Machine-learning estimates, not calculations

| compound | theory | remark | work of separation W_sep [J/m^2] |
|---|---|---|---|
| RuP2(010)/Ca3VN3(010) | ML-predicted r2SCAN+rVV10 | - | 1.21 |
| Pm-3n Mo3Ga(110) on Pm-3m ScPd3(110) | ML-predicted r2SCAN+rVV10 | - | 4.5 |
| TiB2(0001)/CoSi(111) | ML-predicted r2SCAN+rVV10 | - | 5.37 |
| R-3m PtCoO2(01-12) on Fm-3m Pt(110) | ML-predicted r2SCAN+rVV10 | - | 2.66 |
| Al(111)/TaNi3(100) | ML-predicted r2SCAN+rVV10 | - | 3.88 |
| TiRu(100)/CdZnTe2(112) [zincblende (110)] | ML-predicted r2SCAN+rVV10 | this method failed a lab check: work of separation | 2.21 |
| Ag(111)/Zr(10-11) | ML-predicted r2SCAN+rVV10 | - | 2.73 |
| ScAlO3(001)/Bi12GeO20(110) | ML-predicted r2SCAN+rVV10 | - | 1.11 |
| LiTl(110)/Au(111) | ML-predicted r2SCAN+rVV10 | - | 1.9 |
| ScPd3(111)/Pt(110) | ML-predicted r2SCAN+rVV10 | - | 3.81 |
| Cu15Si4(100)/FeNi3(100) | ML-predicted r2SCAN+rVV10 | - | 4.09 |
| Pnma Ni2Si(101) on R-3m RbLaSe2(0001) | ML-predicted r2SCAN+rVV10 | this method failed a lab check: work of separation | 0.42 |
| I4/mmm BaO2(001) on Cmc21 Al4CO4(110) | ML-predicted r2SCAN+rVV10 | - | 0.66 |
| LaMg(100)/Ir(110) | ML-predicted r2SCAN+rVV10 | - | 4.74 |
| TaSe3(10-1)/TaAs(101) | ML-predicted r2SCAN+rVV10 | - | 1.47 |
| In(110)/Tm2O2S(01-11) | ML-predicted r2SCAN+rVV10 | this method failed a lab check: work of separation | 0.77 |
| Sb(0001) on top of Ca-ended CaTiO3(010) (orthorhombic perovskite type) | ML-predicted r2SCAN+rVV10 | this method failed a lab check: a work of adhesion's change between two substrates | 0.4 |
| Sr2NBr(10-14)/BeTe(110) | ML-predicted r2SCAN+rVV10 | - | 0.42 |
| Al(100)/La2TiO5(100) | ML-predicted r2SCAN+rVV10 | this method failed a lab check: work of separation | 1.41 |
| CoAl(110) on top of TiSi-ended Ti5Si3(10−11) (Mn5Si3 type) | ML-predicted r2SCAN+rVV10 | this method has passed no lab check, and failed one on pairs that react | 3.44 |
| Pnma NiSi(011) on P-31c Ti3O(10-10) | ML-predicted r2SCAN+rVV10 | - | 3.77 |
| Cu3Au(111) on N-ended Ti3AlN(111) (antiperovskite structure) | ML-predicted r2SCAN+rVV10 | this method has passed no lab check, and failed one on pairs that react | 2.48 |
| Ba4As2O(001)/Sr3SiO(010) | ML-predicted r2SCAN+rVV10 | - | 1 |
| Pd3S(110)/SiGe(110) | ML-predicted r2SCAN+rVV10 | this method failed a lab check: work of separation | 3.02 |
| Pt2Si(112)/CaMg2Sb2(0001) | ML-predicted r2SCAN+rVV10 | this method failed a lab check: work of separation | 1.66 |
| Au(111)/NbPd3(101) | ML-predicted r2SCAN+rVV10 | - | 3.83 |
| I4/mmm MoSi2(001) on I41md NbP(101) | ML-predicted r2SCAN+rVV10 | - | 3.05 |
| BaHBr(001)/Ca3PN(110) | ML-predicted r2SCAN+rVV10 | - | 0.25 |
| RbTbSe2(0001)/Bi2GeTe4(0001) | ML-predicted r2SCAN+rVV10 | - | 0.28 |
| Fm-3m Ir2P(100) on P63/mmc Zr2InN(0001) | ML-predicted r2SCAN+rVV10 | - | 6.49 |
| Si2N2O(110)/CaNb2O6(010) | ML-predicted r2SCAN+rVV10 | - | 2.2 |
| YNi2(100)/LiTl(100) | ML-predicted r2SCAN+rVV10 | - | 2.13 |